Surrogate-model predictions

ML-estimated r2SCAN+rVV10 run on CdSnP2(110) on top of TbN(100) finished: work of separation = 0.91 J/m²
ML-estimated r2SCAN+rVV10 run on SrTl(111) on top of MoN(11-20) finished: work of separation = 2.29 J/m²
ML-estimated r2SCAN+rVV10 run on Ni3S2(10-11) on top of orthorhombic BaTiO3(100) (remark: this method failed a lab check: work of separation) finished: work of separation = 1.25 J/m²
ML-estimated r2SCAN+rVV10 run on RbLuS2(0001) on top of Na2S(111) finished: work of separation = 0.54 J/m²
ML-estimated r2SCAN+rVV10 run on I41/amd Mo2N(100) on Fm-3m Pd(110) finished: work of separation = 3.68 J/m²
ML-estimated r2SCAN+rVV10 run on HfSi(110) on top of NbRh3(100) finished: work of separation = 4.24 J/m²
ML-estimated r2SCAN+rVV10 run on Pnma Pt2Ge3(201) on Cmcm TlI(111) (remark: this method failed a lab check: work of separation) finished: work of separation = 0.61 J/m²
ML-estimated r2SCAN+rVV10 run on RbLuO2(10-14) on top of SrSi6N8(110) finished: work of separation = 1.3 J/m²
ML-estimated r2SCAN+rVV10 run on SrSn(010) on top of LuPd(110) finished: work of separation = 1.07 J/m²
ML-estimated r2SCAN+rVV10 run on Pm-3m TiIr3(110) on I4/mmm VNi3(112) finished: work of separation = 5 J/m²
ML-estimated r2SCAN+rVV10 run on Fm-3m VH2(110) on Pa-3 PdAs2(110) finished: work of separation = 2.04 J/m²
ML-estimated r2SCAN+rVV10 run on W(110) on MoN(10−10) (δ-MoN structure) (remark: this method has passed no lab check, and failed one on pairs that react) finished: work of separation = 4.11 J/m²
ML-estimated r2SCAN+rVV10 run on Si(111) on top of BaSe(100) finished: work of separation = 0.88 J/m²
ML-estimated r2SCAN+rVV10 run on Bi2Ir2O7(100) on top of BaSnF6(01-12) (remark: this method failed a lab check: work of separation) finished: work of separation = 0.51 J/m²
ML-estimated r2SCAN+rVV10 run on Nb3Pt(100) on top of ZnAl2Te4(100) (remark: this method failed a lab check: work of separation) finished: work of separation = 2.08 J/m²
ML-estimated r2SCAN+rVV10 run on Ta5B6(010) on top of W2B(101) finished: work of separation = 5.9 J/m²
ML-estimated r2SCAN+rVV10 run on Na2S(111) on top of In6WO12(0001) finished: work of separation = 0.52 J/m²
ML-estimated r2SCAN+rVV10 run on InBi(001) on top of TmOI(001) (remark: this method failed a lab check: work of separation) finished: work of separation = 0.21 J/m²
ML-estimated r2SCAN+rVV10 run on PdSi(011) (MnP type) with a RuAl(110) overlayer (remark: this method has passed no lab check, and failed one on pairs that react) finished: work of separation = 3.12 J/m²
ML-estimated r2SCAN+rVV10 run on MoN(10−11) (δ-MoN type) with an Ir(001) overlayer (remark: this method has passed no lab check, and failed one on pairs that react) finished: work of separation = 4.57 J/m²
ML-estimated r2SCAN+rVV10 run on P3121 GeO2(10-10) on Pnma LaBO3(011) finished: work of separation = 1.84 J/m²
ML-estimated r2SCAN+rVV10 run on PtAl(110) on top of FeB(110) finished: work of separation = 2.74 J/m²
ML-estimated r2SCAN+rVV10 run on Fm-3m Pd(100) on Fm-3m Co2MnAl(100) finished: work of separation = 5.43 J/m²
ML-estimated r2SCAN+rVV10 run on La4Ti3O12(0001) on top of CaMg2Bi2(0001) finished: work of separation = 1.12 J/m²